Compound  Space group  Functional  Density-of-states mass md* for holes [m_0]
Rb₂Ba₂Zn₂SbH₇  Pmn2₁  ML-r²SCAN+rVV10  1.82
Gd₂O₂Te  I4/mmm  ML-DFT-r2SCAN  2.60
Pb₂HoMoO₆  R3̄c  ML-DFT-r2SCAN  3.44
B₂₆H₂₀Mn₂N₄S₁₂P₂  P1̄  ML-r²SCAN+rVV10  9.0
Bi₂HfTe₅  Cmcm  ML-DFT-r2SCAN  0.73
MgSnGeO₅  C2/c  ML-DFT-r2SCAN  4.5
TlPbBiS₃  P2₁/m  ML-DFT-r2SCAN  0.72
Ba3Bi2MoO9  P63/mmc  ML-r²SCAN+U  1.05
Sn₆H₁₂N₂O₅  C2/c  ML-r²SCAN+rVV10  3.36
Li₂O₂  Immm  ML-DFT-r2SCAN  4.1
Na₂CdHfF₈  I4̄  ML-DFT-r2SCAN  24.3
Ca2AlTaO6  C2  ML-r²SCAN+U  4.1
Mg3Ga4O9  P-1  ML-DFT-r2SCAN  8.3
Ge8Se7S  P-1  ML-r²SCAN+rVV10  1.53
GdMgScTiO₆  P1̄  ML-r²SCAN+U  5.6
SrPb2Se3  Immm  ML-r²SCAN+rVV10  0.56